Neural-network predictions for known or invented materials (not calculations):

With ML-r²SCAN+rVV10, we obtain for the CrB-type nickel monoboride (110)/cubic spinel zinc thioaluminate (110) interface (remark: this method failed a lab check) a work of separation of 1.24 J/m².
With ML-r²SCAN+rVV10, we obtain for the hexagonal aluminum nitride (112̄0)/spinel zinc rhodium oxide (110) interface (remark: this method failed a lab check) a work of separation of 2.73 J/m².
With ML-r²SCAN+rVV10, we obtain for the cubic ScPtSb (110)/monoclinic arsenic telluride (100) interface (remark: this method failed a lab check) a work of separation of 0.89 J/m².
With ML-r²SCAN+rVV10, we obtain for the tetragonal InGaAs₂ (100) [zincblende (110)]/indium monoselenide (0001) [P6₃/mmc] interface (remark: this method failed a lab check) a work of separation of 0.24 J/m².